Rough figures, taken from calculations and perturbed at random.

Entry for a pair made of a Ga dopant on a Mg site and H at an interstitial site in B1 MgO: approximate HSE06 (0/2+) charge transition level above the VBM = about 4.17 eV.
Our approximate HSE06 with spin–orbit coupling estimate of the segregation energy with respect to a bulk site for S in a void on the film side of the a-Ti0.62(Si,Ge)0.38/Si0.5Ge0.5 interface (sample 3, site 3, coordinated by 4 Ti, 2 Ge and 1 Si) is about -1.99 eV.
Q: What is the approximate HSE06 (0/+) charge transition level below the CBM for a pair made of an Al dopant on a Ga site and a P dopant on a N site in hexagonal GaN? A: about 2.31 eV.
With approximate r2SCAN, the partition energy in In0.5Al0.5As relative to In0.5Ga0.5As for an interstitial hydrogen atom at the interface of In0.5Al0.5As grown on (001)-oriented In0.5Ga0.5As (1.44×10¹⁴ atoms/cm²) is 0.3 eV.
In approximate HSE06, the metastable (-/0) charge transition level below the CBM associated with a pair made of a P dopant on a Si site and O at an interstitial site in 4H-SiC is about 2.0 eV.
